According to ML-r2SCAN, a (010) slab of HfTiO$_4$ (hafnium titanate) (Pca2$_1$) has a surface energy σ of 1.26 J m-2.